# Approximate values from a learned model (not calculations)

* nickel gold fluoride (NiAu2F12) (No. 132): ML-r2SCAN+rVV10 mean electron effective mass 1.54 electron masses